# A fitted model's guesses for materials that may not exist

ML-r²SCAN run on GaPSeS3 [#1] finished: electron effective mass m* = 0.88 mₑ
ML-r2SCAN+rVV10 with HSE06 band edges run on SrZn2As2 [Pnma], As vacancy, in the growth that favours it most (remark: further charges may be stable) finished: defect formation energy with EF halfway between the VBM and CBM = 1.90 eV
ML-HSE06 + SOC run on In0.3125Al0.6875P/Ge heterojunction grown on Ge(001) (remark: this method failed a lab check) finished: conduction-band offset (Ge minus In0.3125Al0.6875P) = 0.08 eV
ML-r²SCAN run on GaCu3Mo2Te8 [#5] finished: elastic shear modulus = 13.5 GPa
ML-HSE run on C4H6LiN3O6 [#19] finished: predicted band-gap energy = 5.15 eV
ML-DD-RSH-CAM run on Cu2CdSnS4 [#121], Cu_Cd defect (remark: further charges may be stable) finished: E(−1/0) - E_VBM = 0.89 eV
ML-r2SCAN+rVV10 run on interface between Ba(110) and MgF2(110) (remark: this method failed a lab check) finished: W_sep = 0.68 J m⁻²
ML-HSE run on RbTlGaAlS4 [C2/c], Ga on Al's site (remark: further charges may be stable) finished: E(0/+1) - E_VBM = 0.16 eV
ML-r2SCAN+rVV10 with HSE06 band edges run on monolayer phosphorene on IrTe2 (remark: this method failed a lab check) finished: n-type Schottky barrier = 1.07 eV
ML-r²SCAN run on MoRh3 on Cd2SeTe(001) finished: energy per unit interface area = 1.04 J m⁻²
ML-r²SCAN run on amorphous SiO2/HfO2 with an oxide layer of 75% Pr and 25% Sc (remark: a learned potential made the glass; this method failed a lab check; the HfO2 is largely crystalline) finished: ΔVt = -0.518 V
ML-r2SCAN+rVV10 run on Zn3Se4 [#166] finished: predicted band-gap energy = 0.00 eV
ML-r²SCAN run on amorphous B9Fe22Sr34Zr35 alloy (remark: a learned potential made the glass) finished: mass density ρm = 4.37 g/cm^3
ML-r2SCAN+rVV10 with HSE06 band edges run on P42/mnm TiO2(110) on Pnma WO3(100) finished: valence-band offset (TiO2 minus WO3) = 1.41 eV
ML-r²SCAN run on Al2Hf4O11 [#15] finished: effective hole mass = 4.1 mₑ
ML-r2SCAN and r2SCAN+rVV10 run on Ba2MnZrS6 [#14] finished: static dielectric constant κ = 44.6
ML-r²SCAN run on Ba2Pd2ZrS5 [#12] (remark: without LO-TO splitting) finished: maximum zone-center phonon frequency (no LO-TO splitting) = 349 cm-1
ML-HSE06 on a learned potential's paths run on MgZn(SO4)2 [#14], V_O migration, ion charge: -2, path: the easiest finished: activation energy for migration = 0.86 eV
ML-r2SCAN+rVV10 run on ScTe6As9Se3S3 (0001) surface [#160] finished: surface energy σ = 0.18 J m⁻²
ML-r2SCAN+rVV10 with HSE06 band edges run on R-3m RbLuO2(10-14) on Pm-3m SrTiO3(110) finished: valence-band offset (RbLuO2 minus SrTiO3) = 0.87 eV
ML-r2SCAN+rVV10 run on Sr5Zn3Se4SO3 [#79] (remark: without LO-TO splitting) finished: maximum zone-center phonon frequency (no LO-TO splitting) = 527 cm-1
ML-r²SCAN run on Pr(SeH)2Br [#11] (remark: 4f levels left out) finished: predicted band-gap energy = 2.30 eV
ML-r2SCANh run on Ra9Sc6CdAgO20 [P21] finished: static dielectric constant κ = 23.0
ML-r2SCAN with HSE06 band edges run on Li3BS3 [#62], Cl_S defect (remark: further charges may be stable) finished: E(0/+1) - E_VBM = 2.91 eV